Fd$\bar{3}$m ZnCr$_{2}$O$_{4}$(111)/R$\bar{3}$m RbHoSe$_{2}$(10$\bar{1}$4) interface
functional: ML-r²SCAN+rVV10
remark: this method failed a lab check
interface separation energy: 1.1 J/m²